Estimates, from a fitted model

compound | ML-estimated energy gap [eV]
Mn$_{0.97}$Zn$_{0.03}$O$_{2}$ 1.05
Al1.2Ga0.8O3 6.70
LaSe$_{3}$Au 1.07
Li$_{4.96}$Ca$_{0.04}$FeO$_{4}$ 3.08
Si1.94Ge0.06H6Se 4.54
Sr$_{3}$Al$_{0.5}$Ga$_{1.5}$Cl$_{2}$O$_{5}$ 4.77
Ba$_{2}$Nd$_{0.79}$Mn$_{0.21}$MoO$_{6}$ 1.14
Ce0.94Pr0.06BS3 2.28
K$_{1.6}$Na$_{0.4}$MoIrO$_{6}$ 1.26
MoPb$_{1.5}$Sr$_{0.5}$O$_{5}$ 3.63
AlSrClO$_{2}$ 6.27
Tl$_{1.9}$Li$_{0.1}$GeS$_{3}$ 2.13
GdLiCs$_{2}$Cl$_{6}$ 6.20
TeH6N2Cl2 (C2/c) 3.02
Sn$_{3}$Zr$_{2}$Ca$_{7}$Li$_{6}$O$_{20}$ 5.04
CuGd$_{2}$S$_{4}$ 1.58
trigonal AgScTe$_{6}$P$_{2}$ (P-31c) 0.78
PtLi$_{2}$O$_{2}$ 2.12
TbOBr$_{0.875}$I$_{0.125}$ 4.94
Sn4TeI6 1.65
Co$_{2}$ZnF$_{6}$ 5.57
Cd(NGeSe)2 2.24
NiP$_{2}$O$_{6}$ 5.00
Ga$_{2}$BaSiSe$_{6}$ 2.82